Estimates from a network trained on simulations for possibly hypothetical materials (not calculations).

At the ML-r²SCAN+rVV10 with HSE06 band edges level, the Pd(111)/Ge2Sb2Te5(0001) interface (remark: this method failed a lab check) shows an electron barrier of 0.18 eV.

According to ML-r²SCAN+rVV10 with HSE06 band edges, the FeCo(110)/cubic La2O3(110) interface (remark: this method failed a lab check) has an electron barrier of 1.64 eV.

At the ML-r²SCAN+rVV10 with HSE06 band edges level, the V3B4(001)/SnS(100) interface (remark: this method failed a lab check) shows an electron barrier of 0.08 eV.

According to ML-r²SCAN+rVV10 with HSE06 band edges, Pm-3m PdCu3(111) on P-421m BaTe3(100) (remark: this method failed a lab check) has an electron barrier of 0.69 eV.

At the ML-r²SCAN+rVV10 with HSE06 band edges level, the YB12(111)/cubic HfO2(110) interface (remark: this method failed a lab check) shows an electron barrier of 1.52 eV.

According to ML-r²SCAN+rVV10 with HSE06 band edges, the Hf2Ge(211)/TmOI(001) interface (remark: this method failed a lab check; 4f levels left out) has an electron barrier of 0.88 eV.

At the ML-r²SCAN+rVV10 with HSE06 band edges level, Immm V3B4(001) on F-43m ZnS(110) (remark: this method failed a lab check) shows an electron barrier of 1.18 eV.

According to ML-r²SCAN+rVV10 with HSE06 band edges, Fm-3m Co2MnSi(111) on R-3m CdCN2(01-12) (remark: this method failed a lab check) has an electron barrier of 1.66 eV.

At the ML-r²SCAN+rVV10 with HSE06 band edges level, Im-3m Fe(111) on C2/m As2Te3(001) (remark: this method failed a lab check) shows an electron barrier of 0.12 eV.

According to ML-r²SCAN+rVV10 with HSE06 band edges, the Ti4O5(101)/BaO(100) interface (remark: this method failed a lab check) has an electron barrier of 0.02 eV.

At the ML-r²SCAN+rVV10 with HSE06 band edges level, the CoSi2(110)/ZrMo2O8(001) interface (remark: this method failed a lab check) shows an electron barrier of 0.50 eV.

At the ML-r²SCAN+rVV10 with HSE06 band edges level, the Ru2B3(10-10)/MgAl2C2(0001) interface (remark: this method failed a lab check) shows an electron barrier of 1.72 eV.

According to ML-r²SCAN+rVV10 with HSE06 band edges, the HfIr3(100)/Si2CN4(100) interface (remark: this method failed a lab check) has an electron barrier of 3.20 eV.

According to ML-r²SCAN+rVV10 with HSE06 band edges, the Nb2Se3(10-1)/cubic SnS2(111) interface (remark: this method failed a lab check) has an electron barrier of 0.24 eV.

According to ML-r²SCAN+rVV10 with HSE06 band edges, Pm-3m FeRh(111) on Fm-3m ZrO2(111) (remark: this method failed a lab check) has an electron barrier of 1.45 eV.

According to ML-r²SCAN+rVV10 with HSE06 band edges, the HfIr3(110)/SrF2(111) interface (remark: this method failed a lab check) has an electron barrier of 2.74 eV.